Estimated by a model fitted to DFT

Fddd TiGe2(010) on P21/m ZrS3(001); ML-estimated r²SCAN+rVV10 (remark: this method failed a lab check: work of separation); ideal work of separation: 0.42 J m⁻²
Pnnm CuSe2(010) on I-43d Sc4C3(110); ML-estimated r²SCAN+rVV10 (remark: this method failed a lab check: work of separation); ideal work of separation: 3.7 J m⁻²
Ni3Sn4(100) [C2/m] with a LaPd3(111) [Pm-3m] overlayer; ML-estimated r²SCAN+rVV10; ideal work of separation: 2.7 J m⁻²
SrSe(100) [Fm-3m] with a TiN(100) [Fm-3m] overlayer; ML-estimated r²SCAN+rVV10 (remark: this method failed a lab check: work of separation); ideal work of separation: 0.54 J m⁻²
I4/mmm TiAl3(001) on R-3m CaCN2(01-12); ML-estimated r²SCAN+rVV10 (remark: this method failed a lab check: work of separation); ideal work of separation: 0.85 J m⁻²
Ti(10-10) [P6_3/mmc] with a ZrGe2(010) [Cmcm] overlayer; ML-estimated r²SCAN+rVV10; ideal work of separation: 4.14 J m⁻²
TiC(110) covered by Mg(0001); ML-estimated r²SCAN+rVV10 (remark: this method has passed no lab check, and failed one on pairs that react); ideal work of separation: 2.9 J m⁻²
MgMoO4(110) [C2/m] with a Cr3C(010) [Pnma] overlayer; ML-estimated r²SCAN+rVV10 (remark: this method failed a lab check: work of separation); ideal work of separation: 2.14 J m⁻²